Estimated by a model fitted to DFT

I4/mmm In(001) on F-43m BAs(110) / surrogate r²SCAN+rVV10 (remark: this method failed a lab check: work of separation) / work of separation: 1.23 J m-2